1. Pbcn W2C(010) contact on Ibam SiS2(010): ML-r²SCAN+rVV10 with HSE06 band edges (remark: this method failed a lab check) Schottky barrier Φn 1.83 eV
2. Nb(110) on CaZrO3(001): ML-r²SCAN+rVV10 with HSE06 band edges Schottky barrier Φn 1.07 eV
3. glassy lanthanum silicon indium zirconium oxide (Si/(La+Si+In+Zr) = 0.36, In/(La+Si+In+Zr) = 0.1, Zr/(La+Si+In+Zr) = 0.03): ML-r²SCAN+rVV10 (remark: a learned potential made the glass) Young's modulus 80 GPa
4. interface between Hf3V and a-Al2O3, with 7 O/nm² at the interface: ML-DFT (r2SCAN) (remark: a learned potential made the glass; this method failed a lab check) gate electrode EWF 3.42 eV